Surrogate-model predictions

Crystal; Case; Method; Charge-neutral pair binding energy [eV]
4H-SiC; substitutional Be on the Si sublattice paired with Zn on the C site; ML-predicted HSE06; 3.21